Estimates from a network trained on simulations for real and hypothetical materials

Calculations on the (11-21) facet of trigonal Pt2SeO5 in No. 156 with ML-r²SCAN yield a work function φ of 5.94 eV.
Calculations on the (40-1) surface of SbAs in C2/m with ML-r²SCAN yield a work function φ of 4.43 eV.